# Estimates from a network trained on simulations for possibly hypothetical materials (not first-principles results)

| compound | symmetry | system | functional | remark | ionization energy [eV] |
|---|---|---|---|---|---|
| Mg3B2N4 | I213 | (110) surface, from the bulk band edges | ML-DFT (r2SCAN) | - | 5.1 |
| barium selenide(100) surface | Pm-3m | from the bulk band edges | ML-r2SCAN+rVV10 | - | 5.7 |
| ZnSb₂ (zinc antimonide) | P4₁2₁2 | (001)-oriented surface, from the bulk band edges | ML-DFT (r2SCAN) | - | 4.8 |
| GdNbO4 | C2/c | (010) surface, from the bulk band edges | ML-DFT (r2SCAN) | - | 7.6 |
| AgCa₂GaS₄ (silver calcium gallium sulfide) | Pmn2₁ | (110)-oriented surface, from the bulk band edges | ML-DFT (r2SCAN) | - | 5.3 |
| FeO | I4/mmm | (110) surface, from the bulk band edges | ML-r2SCAN+U | - | 4.2 |
| strontium nickelate(11-20) surface | P6₃mc | from the bulk band edges | ML-r2SCAN+U | - | 6.5 |
| MnNi4O5 | C2/m | (010) surface, from the bulk band edges | ML-r2SCAN+U | - | 4.6 |
| MgCu₂Ba₂O₂S₂(100) surface | I-42d | from the bulk band edges | ML-DFT (r2SCAN) | - | 3.1 |
| scandium niobate(11-1) surface | C2/c | from the bulk band edges | ML-DFT (r2SCAN) | - | 6.3 |
| Ni₃CoCrAs₂O₁₄(011) surface | P2₁ | from the bulk band edges | ML-r2SCAN+U | - | 7.7 |
| SrP₃ (strontium phosphide) | C2/m | (001)-oriented surface, from the bulk band edges | ML-hybrid DFT (HSE06) | - | 2.8 |
| Ag₂BaSiS₄(010) surface | I222 | from the bulk band edges | ML-r2SCAN+rVV10 | - | 5.0 |
| double perovskite RuHoSr₂O₆(001) surface | - | from the bulk band edges | ML-DFT (r2SCAN) | 4f levels left out | 3.9 |
| GaTi₃O₆ (gallium titanium oxide) | P1 | (01-1)-oriented surface, from the bulk band edges | ML-hybrid DFT (HSE06) | - | 4.9 |
| Ba₂Ti₃O₈ (barium titanium oxide) | C2/m | (100)-oriented surface, from the bulk band edges | ML-hybrid DFT (HSE06) | - | 3.2 |